Surrogate-model predictions

Pd7Se4(010) grown on TlSe(100) was studied in surrogate r2SCAN+rVV10 (remark: this method failed a lab check: work of separation), where its work of separation W_sep equals 1.06 J m-2.
I41/amd Sn(101) on C2/m TaAs2(10-1) was studied in surrogate r2SCAN+rVV10, where its work of separation W_sep equals 1.12 J m-2.